Estimated by a model fitted to DFT

| Formula | Theory | Remark | Work of separation [J/m²] |
|---|---|---|---|
| BaHI(001) covered by Au(110) | ML-estimated r2SCAN+rVV10 | this method failed a lab check: work of separation | 0.5 |
| MoB2(10-11) covered by FeNi(001) | ML-estimated r2SCAN+rVV10 | - | 5.3 |
| NaCl(110) covered by ZrRh3(111) | ML-estimated r2SCAN+rVV10 | this method failed a lab check: work of separation | 0.8 |
| BaTiF6(10-10) covered by ZrSi2(010) | ML-estimated r2SCAN+rVV10 | this method failed a lab check: work of separation | 1.2 |
| Ga2Se3(010) covered by Hf5Al3N(10-10) | ML-estimated r2SCAN+rVV10 | this method failed a lab check: work of separation | 1.7 |
| Pmn21 Ag3AsS4(010) on P21/m PbTi3O7(001) | ML-estimated r2SCAN+rVV10 | - | 0.6 |
| Fm-3m NbC(100) on P63/mmc Ti(10-10) | ML-estimated r2SCAN+rVV10 | - | 3.7 |
| Im-3m Ta(111) on P63/mmc Ti(0001) | ML-estimated r2SCAN+rVV10 | - | 4.9 |
| Pd(110) covered by ThSe(100) | ML-estimated r2SCAN+rVV10 | - | 3.8 |
| In(101)–ScN(001) interface | ML-estimated r2SCAN+rVV10 | this method failed its lab check | 0.9 |
| Sb(0001)–quartz-type GeO2(0001) interface | ML-estimated r2SCAN+rVV10 | this method failed a lab check: a work of adhesion's change between two substrates | 0.3 |
| ZnSnF6(01-12) covered by Sr3P2O8(01-12) | ML-estimated r2SCAN+rVV10 | - | 1 |
| ThRh3(111) covered by hexagonal La(0001) | ML-estimated r2SCAN+rVV10 | - | 3.2 |
| BaSe(100) covered by HfRu(110) | ML-estimated r2SCAN+rVV10 | this method failed a lab check: work of separation | 1.3 |
| Cd(10-11) covered by NbC(100) | ML-estimated r2SCAN+rVV10 | - | 1.3 |
| Pnma NdRhO3(001) on Pnma Sb2Se3(100) | ML-estimated r2SCAN+rVV10 | - | 0.9 |
| Fm-3m Ag(100) on P4/nmm LaCuOSe(102) | ML-estimated r2SCAN+rVV10 | this method failed a lab check: work of separation | 1 |
| R-3m Sb2Te3(0001) on R-3c AlF3(10-11) | ML-estimated r2SCAN+rVV10 | - | 0.2 |
| YPo(100) covered by Ir3Ge7(110) | ML-estimated r2SCAN+rVV10 | - | 1.7 |
| WSi2(001) covered by Re(0001) | ML-estimated r2SCAN+rVV10 | - | 4.5 |
| ZrPtGe(100) covered by Al(100) | ML-estimated r2SCAN+rVV10 | - | 3.2 |
| Ga(111) covered by Bi(01-12) | ML-estimated r2SCAN+rVV10 | - | 1 |
| Na(110)–Re-terminated ReB2(0001) interface | ML-estimated r2SCAN+rVV10 | this method has passed no lab check, and failed one on pairs that react | 1.5 |
| C2/m Nb2Se(001) on Im-3m Fe(111) | ML-estimated r2SCAN+rVV10 | - | 2.1 |
| Na(110)–TiSi(110) interface | ML-estimated r2SCAN+rVV10 | this method has passed no lab check, and failed one on pairs that react | 1 |
| Ir(111)–corundum-type Al2O3(0001) interface | ML-estimated r2SCAN+rVV10 | this method failed a lab check: a work of adhesion's change between two substrates | 1 |
| K3P(10-10) covered by PdTe(10-10) | ML-estimated r2SCAN+rVV10 | this method failed a lab check: work of separation | 0.8 |
| SrMg2Bi2(0001) covered by Re(10-11) | ML-estimated r2SCAN+rVV10 | this method failed a lab check: work of separation | 1.9 |
| Pd4Se(110) covered by YGe(111) | ML-estimated r2SCAN+rVV10 | - | 3.4 |
| GdSb(100) covered by CuAu3(100) | ML-estimated r2SCAN+rVV10 | - | 1.9 |
| Sn(110) covered by CoGe2(110) | ML-estimated r2SCAN+rVV10 | - | 2.1 |
| P6/mmm AlB2(0001) on Pna21 ZnSiN2(100) | ML-estimated r2SCAN+rVV10 | this method failed a lab check: work of separation | 2.3 |